{"formula": "Al–La–Sr–O–N glass (34.9 at.% Al, 7.5 at.% La, 1.8 at.% Sr, 36.9 at.% O and 19 at.% N)", "xc": "ML-hybrid DFT (HSE06)", "remark": "a learned potential made the glass", "estimated bandgap energy with band tails included [eV]": 3.82}
{"formula": "Al–Si–Ti–O glass (21 at.% Al, 10.3 at.% Si, 5.5 at.% Ti and 63.2 at.% O)", "xc": "ML-hybrid DFT (HSE06)", "remark": "a learned potential made the glass", "estimated bandgap energy with band tails included [eV]": 4.48}